Surrogate-model predictions for possibly hypothetical materials

At the ML-r2SCAN+rVV10 level, CrSeTe (space group P3m1, trigonal) shows a bulk modulus of 35 GPa.
At the ML-r2SCAN level, Ba<sub>8</sub>CuRh<sub>4</sub> (space group C2/m, monoclinic) shows a bulk modulus of 20 GPa.